In0.3125Ga0.6875As0.4375P0.5625/AlAs0.875P0.125 heterojunction on Cd0.9375Mg0.0625S(110) by ML-HSE06 with spin–orbit coupling (remark: this method failed a lab check) => CBO (AlAs0.875P0.125 relative to In0.3125Ga0.6875As0.4375P0.5625) 0.45 eV
InP0.0625Sb0.9375/CdSe heterojunction on GaSb(110) by ML-HSE06 with spin–orbit coupling (remark: this method failed a lab check) => CBO (CdSe relative to InP0.0625Sb0.9375) -0.45 eV
Al0.875Ga0.125Sb/InAs0.875Sb0.125 on Al0.9375Ga0.0625Sb(001) by ML-HSE06 with spin–orbit coupling (remark: this method failed a lab check) => CBO (InAs0.875Sb0.125 relative to Al0.875Ga0.125Sb) -1.44 eV
Al0.875Ga0.125P/In0.3125Ga0.6875P heterojunction on In0.625Al0.375As(001) by ML-HSE06 with spin–orbit coupling (remark: this method failed a lab check) => CBO (In0.3125Ga0.6875P relative to Al0.875Ga0.125P) 0.23 eV
GaAs/Hg0.4375Zn0.5625S heterojunction on ZnSe(001) by ML-HSE06 with spin–orbit coupling (remark: this method failed a lab check) => CBO (Hg0.4375Zn0.5625S relative to GaAs) -0.63 eV
In0.5625Al0.3125Ga0.125Sb/In0.6875Al0.3125Sb heterojunction on In0.25Al0.75Sb(001) by ML-HSE06 with spin–orbit coupling (remark: this method failed a lab check) => CBO (In0.6875Al0.3125Sb relative to In0.5625Al0.3125Ga0.125Sb) 0.04 eV
In0.9375Ga0.0625As/Hg0.1875Cd0.8125Se on InP(001) by ML-HSE06 with spin–orbit coupling (remark: this method failed a lab check) => CBO (Hg0.1875Cd0.8125Se relative to In0.9375Ga0.0625As) -0.03 eV
GaAs0.875Sb0.125/In0.75Al0.25P on GaAs0.5625P0.4375(001) by ML-HSE06 with spin–orbit coupling (remark: this method failed a lab check) => CBO (In0.75Al0.25P relative to GaAs0.875Sb0.125) 0.10 eV
Ge0.9375Sn0.0625/Si0.34375Ge0.65625 heterojunction on GaAs(110) by ML-HSE06 with spin–orbit coupling (remark: this method failed a lab check) => CBO (Si0.34375Ge0.65625 relative to Ge0.9375Sn0.0625) 0.04 eV
In0.625Al0.1875Ga0.1875As/In0.6875Ga0.3125As heterojunction on GaAs(001) by ML-HSE06 with spin–orbit coupling (remark: this method failed a lab check) => CBO (In0.6875Ga0.3125As relative to In0.625Al0.1875Ga0.1875As) -0.25 eV
Zn0.4375Cd0.5625Se/InAs heterojunction on InP(001) by ML-HSE06 with spin–orbit coupling (remark: this method failed a lab check) => CBO (InAs relative to Zn0.4375Cd0.5625Se) -0.41 eV
Al0.75Ga0.25N/In0.0625Ga0.9375N on In0.0625Ga0.9375N(0001) by ML-HSE06 with spin–orbit coupling (remark: this method failed a lab check) => CBO (In0.0625Ga0.9375N relative to Al0.75Ga0.25N) -1.05 eV
In0.125Ga0.875As0.6875P0.3125/GaP heterojunction on GaAs(001) by ML-HSE06 with spin–orbit coupling (remark: this method failed a lab check) => CBO (GaP relative to In0.125Ga0.875As0.6875P0.3125) -0.02 eV
In0.6875Ga0.3125As/GaAs0.4375Sb0.5625 on InP(110) by ML-HSE06 with spin–orbit coupling (remark: this method failed a lab check) => CBO (GaAs0.4375Sb0.5625 relative to In0.6875Ga0.3125As) 0.56 eV
CdS0.5625Se0.3125Te0.125/In0.125Al0.875As0.1875Sb0.8125 heterojunction on GaSb(110) by ML-HSE06 with spin–orbit coupling (remark: this method failed a lab check) => CBO (In0.125Al0.875As0.1875Sb0.8125 relative to CdS0.5625Se0.3125Te0.125) 1.22 eV
In0.125Ga0.875As/Al0.625Ga0.375As0.75P0.25 on GaAs(001) by ML-HSE06 with spin–orbit coupling (remark: this method failed a lab check) => CBO (Al0.625Ga0.375As0.75P0.25 relative to In0.125Ga0.875As) 0.32 eV